These notes report only estimates from a machine-learned model of what the named methods would give, not calculations or measurements. Some random noise has been added.

Estimated relaxed interfacial work of separation for Sr(111) in contact with TiAl-terminated Ti3AlC(001) across an interface containing 6.5 atoms of hydrogen per square nanometre (remark: this method has passed no lab check, and failed one on pairs that react) (estimated r2SCAN+rVV10): 1.3 J m-2.
The E_b (neutral defects, positive = bound) obtained with estimated HSE06 for the complex formed by interstitial iron and zirconium on a lattice site in diamond cubic Si (#227) is 1.70 eV.
This section concerns the W5Si3 (W5Si3 type)/Si(111) interface with an interstitial zirconium atom (remark: an idealized interface), whose best-site segregation energy (interface minus semiconductor interior) in estimated r2SCAN is -2.7 eV.
The binding energy of the complex for neutral pair from neutral constituents (positive = bound) obtained with estimated HSE06 for Cl on O's site next to interstitial Au in rutile SnO2 (P42/mnm) is 1.3 eV.
When a cluster of two S and two In substituted next to a vacancy in elemental silicon (remark: all defects neutral) is treated with estimated HSE06, the cumulative binding energy is 8.1 eV.
